V5Mg4La6O24 [P1], substitutional Mn on the La site (Mn(La)) by an ML model of the study of a defect (r2SCAN+rVV10, against HSE06's band edges) (remark: further charges may be stable) => E_form (mid-gap Fermi level, growth conditions favoring the defect) 1.7 eV
Al4SeTe3 [Pmn2_1], substitutional Mg on the Al site (Mg(Al)) by an ML model of the study of a defect (r2SCAN+rVV10, against HSE06's band edges) (remark: further charges may be stable) => E_form (mid-gap Fermi level, growth conditions favoring the defect) 0.7 eV
Ge3Si [P-4m2], Fe on Ge's site by an ML model of the study of a defect (r2SCAN, against HSE06's band edges) (remark: further charges may be stable) => E_form (mid-gap Fermi level, growth conditions favoring the defect) 2.5 eV
Al3InAs4 [P-43m], substitutional Mg on the Al site (Mg(Al)) by an ML model of the study of a defect (r2SCAN, against HSE06's band edges) (remark: further charges may be stable) => E_form (mid-gap Fermi level, growth conditions favoring the defect) 0.2 eV
MgHgCd2Se4 [I-42m], In on Cd's site, in the growth that favours it most by ML-r2SCAN+rVV10 with HSE06 band edges (remark: further charges may be stable) => energy of defect formation with the Fermi level at the gap centre -0.3 eV
SrMgCr2O8 [P-3m1], P on Cr's site, in the growth that favours it most by ML-r2SCAN with HSE06 band edges (remark: further charges may be stable) => energy of defect formation with the Fermi level at the gap centre 1.4 eV
FeGeSi30 [P1], P in an interstitial position (P(i)) by an ML model of the study of a defect (r2SCAN, against HSE06's band edges) (remark: further charges may be stable) => E_form (mid-gap Fermi level, growth conditions favoring the defect) 2.5 eV
Ca4Bi2O [I4/mmm], V on Ca's site, in the growth that favours it most by ML-r2SCAN+rVV10 with HSE06 band edges (remark: further charges may be stable) => energy of defect formation with the Fermi level at the gap centre 0.9 eV